1. C13H17BrO (space group P21): ML-r²SCAN+rVV10 mean electron mass 6.0 electron masses